Estimates for ideal, clean interfaces

Within surrogate r2SCAN+rVV10, I41/amd Mo2N(101) on F-43m GaN(110) (remark: this method failed a lab check: work of separation) is found to have an interface separation energy of 3.76 J m⁻². Within surrogate r2SCAN+rVV10, AlAs(111)A covered by Ti(0001) (remark: this method failed a lab check: work of separation) is found to have an interface separation energy of 2.79 J m⁻². Within surrogate r2SCAN+rVV10, Co$_2$AlSi$_2$(01-11) covered by ThTe(110) is found to have an interface separation energy of 2.52 J m⁻². Within surrogate r2SCAN+rVV10, MgAg(100) covered by TaAs$_2$(10-1) is found to have an interface separation energy of 1.72 J m⁻². LaOF(001) covered by SmSF(001) was studied in surrogate r2SCAN+rVV10, where its interface separation energy equals 1.56 J m⁻². Within surrogate r2SCAN+rVV10, Pt$_2$Si(101) covered by Ni$_3$Ge(100) is found to have an interface separation energy of 3.8 J m⁻². Within surrogate r2SCAN+rVV10, BaPdS$_2$(010) covered by IrSi(011) (remark: this method failed a lab check: work of separation) is found to have an interface separation energy of 1.65 J m⁻². Within surrogate r2SCAN+rVV10, ScAlCO(01-12) covered by CaO$_2$(001) is found to have an interface separation energy of 2.17 J m⁻². Within surrogate r2SCAN+rVV10, Pm-3n Nb3Au(100) on P-6m2 ZrTe(10-11) is found to have an interface separation energy of 3.15 J m⁻². a film of Y(0001) on wolframite-structured InTaO$_4$(010) was studied in surrogate r2SCAN+rVV10 (remark: this method failed a lab check: a work of adhesion's change between two substrates), where its work of interfacial separation per unit area equals 3.29 J m⁻². Ti$_2$GaN(0001) covered by hexagonal La(0001) was studied in surrogate r2SCAN+rVV10, where its interface separation energy equals 2.79 J m⁻². Within surrogate r2SCAN+rVV10, I-42d ZnSiAs2(110) on I-42m Cu2ZnGeSe4(101) is found to have an interface separation energy of 0.92 J m⁻².